Learned estimates of DFT results for known or invented materials (not first-principles results):

crystal  symmetry  functional  electronic permittivity
SrLuI3O10  R-3  ML-r2SCAN and r2SCAN+rVV10  3.61